Estimated by a model fitted to DFT

compound; symmetry; case; functional; remark; result
monoclinic InGaZnO4; P2/m, #10; Sn_In–Na_In complex, chemically ordered alloy; ML-predicted HSE; shallow levels aren't counted; charge-state transition level (1+/0) referenced to the VBM 0.26 eV
monoclinic Ga2O3; -; Sr_Ga–Sn_Ga complex; ML-HSE; -; binding energy Eb (Fermi level at the host's own trapped hole's level, positive = bound) -0.23 eV
monoclinic HfO2; -; N_O–Cd_Hf complex; surrogate HSE; -; binding energy Eb (Cd_Hf⁰ + N_O⁵⁺ ⇌ (Cd_Hf–N_O)⁵⁺, positive = bound) 1.95 eV
theta-Al2O3; C2/m; Si on Al's site next to Ta on Al's site; estimated HSE; -; binding energy Eb (neutral pair from neutral constituents, positive = bound) 0.88 eV
4H-SiC; P63mc; interstitial C next to interstitial Cu; ML-estimated HSE; -; binding energy Eb (C_i¹⁻ + Cu_i⁰ ⇌ (C_i–Cu_i)¹⁻, positive = bound) 2.56 eV
zinc-blende GaAs; F-43m; S on As's site next to interstitial Na; ML-HSE; shallow levels aren't counted; charge-state transition level (2+/0) referenced to the VBM 1.12 eV
fcc Ag; Fm-3m, #225; silver-vacancy-assisted migration of silver-site sulfur; surrogate r²SCAN; -; migration barrier 0.46 eV
monoclinic HfZrO4; Pc, #7; Mn_Hf–Ca_Hf complex, chemically ordered alloy; estimated HSE; -; binding energy Eb (Ca_Hf⁰ + Mn_Hf⁰ ⇌ (Ca_Hf–Mn_Hf)⁰, positive = bound) 0.63 eV
bixbyite In2O3; -; Sn_In–S_O complex; ML-HSE; shallow levels aren't counted; charge-state transition level (5+/3+) referenced to the VBM 0.52 eV
rhombohedral LaAlO3; R-3c; In on Al's site next to Sr on Al's site; ML-estimated HSE; shallow levels aren't counted; charge-state transition level (0/1−) referenced to the VBM 0.73 eV
low quartz (SiO2); -; S_O–Re_Si complex; ML-predicted HSE; -; binding energy Eb (Re_Si⁰ + S_O⁰ ⇌ (Re_Si–S_O)⁰, positive = bound) 0.81 eV
wurtzite AlN; -; Si_N–As_N complex; ML-predicted HSE; shallow levels aren't counted; charge-state transition level (1+/0) referenced to the VBM 2.71 eV
wurtzite GaN; P63mc; Si on Ga's site next to interstitial K; surrogate HSE; -; binding energy Eb (Si_Ga¹⁺ + K_i¹⁺ ⇌ (Si_Ga–K_i)²⁺, positive = bound) -0.46 eV
CaF2; Fm-3m; interstitial Cu next to interstitial Ni; ML-HSE; -; binding energy Eb (Cu_i¹⁺ + Ni_i²⁺ ⇌ (Cu_i–Ni_i)³⁺, positive = bound) -0.5 eV
cubic BAs; -; Lu_B–In_B complex; ML-predicted HSE; -; binding energy Eb (neutral pair from neutral constituents, positive = bound) -0.08 eV
diamond-cubic Ge; Fd-3m, #227; F_i–Sn_Ge complex; ML-predicted HSE; -; binding energy Eb (Sn_Ge⁰ + F_i¹⁺ ⇌ (Sn_Ge–F_i)¹⁺, positive = bound) -0.02 eV
GeO2; P42/mnm; Sr migration by the vacancy mechanism, rutile, on Ge's site, paired with a vacancy of Ge, charge -6; surrogate r²SCAN; -; migration barrier 2.73 eV
zircon-type ZrSiO4; I4_1/amd, #141; palladium diffusing interstitially, neutral; ML-estimated HSE; -; migration barrier 0.27 eV
hafnon (HfSiO4); -; Nb_Hf–Mo_Si complex; surrogate HSE; -; binding energy Eb (Mo_Si¹⁻ + Nb_Hf¹⁻ ⇌ (Mo_Si–Nb_Hf)²⁻, positive = bound) 0.59 eV
zinc-blende InP; F-43m; B on In's site next to Ga on P's site; ML-predicted HSE; -; binding energy Eb (B_In⁰ + Ga_P⁰ ⇌ (B_In–Ga_P)⁰, positive = bound) 0.68 eV
B1 MgO; -; Li_i–C_O complex; ML-HSE; shallow levels aren't counted; charge-state transition level (5+/3+) under the CBM 5.22 eV
monoclinic ZrO2; P2_1/c, #14; sodium diffusing interstitially, +1 charge state; estimated r²SCAN; -; migration barrier 2.32 eV
2H-MoS2; P63/mmc; Sb on Mo's site next to Te on S's site; ML-predicted HSE; -; binding energy Eb (Sb_Mo¹⁻ + Te_S⁰ ⇌ (Sb_Mo–Te_S)¹⁻, positive = bound) -0.05 eV
c-Si; -; Cr_i–N_Si complex; surrogate HSE; -; binding energy Eb (neutral pair from neutral constituents, positive = bound) 2.1 eV